crystal & space group & theory & remark & top optical phonon [cm-1] \\
\hline
Cs2VPO6 & R-3 & ML-r²SCANh & without LO-TO splitting & 1072 \\